Formula, Space group, Functional, Remark, Result
KGeSb, Pnma, ML-r2SCAN and r2SCAN+rVV10, -, birefringence 0.55
Sr2ZnIrO6, P-6m2, ML-DFT (r2SCAN), -, minimum lattice thermal conductivity 1.1 W/(m K)
SmB3NCl2O7, R-3m, ML-DFT (r2SCAN), -, vibrational free energy (50 K) 101 meV/atom
amorphous Hf4Se74Sn22, -, ML-r2SCAN+rVV10, a learned potential made the glass, mean bond length 2.55 Å
Cs2Be2GeTe3S4, Pm, ML-r2SCAN shifted to the HSE06 gap, -, onset of direct absorption at 1 per μm 1.9 eV
InMoO3, R-3, ML-r2SCAN+U, -, elastic constant (C13) 132 GPa
CeSc2Ni, P4/mmm, ML-DFT (r2SCAN), -, lowest plasmon 12 eV
AgBi2WO6, R3, ML-DFT (r2SCAN), -, minimum lattice thermal conductivity 0.58 W/(m K)
CeYSc3Tl3S9, P2/c, ML-r2SCAN+rVV10 shifted to the HSE06 gap, -, birefringence at 589 nm 0.05
Y2Ir2In2C, C2/m, ML-DFT (r2SCAN), -, width of hyperbolic range 0.00 eV
Rh8TiSb2, Immm, ML-DFT (r2SCAN), -, permittivity at 633 nm (ε1) -7
CuAu(101) on La-ended La2SiO5(010) (X1 oxyorthosilicate structure), -, ML-r2SCAN+rVV10, this method failed a lab check, work of adhesion (at most twice the metal's surface energy) 0.9 J/m²
Ta3TiGa2O12, C2/m, ML-r2SCAN+U, -, universal anisotropy index 0.5
HfTiNb10C6N6, P-3m1, ML-DFT (r2SCAN), -, cohesive energy 7.4 eV/atom
CaGaAlO4, C2, ML-hybrid DFT (HSE06), -, electronic polarisability 8 Å³ per formula unit
MgGa3, Pmmm, ML-DFT (r2SCAN), -, interband ε2 (2 eV) 21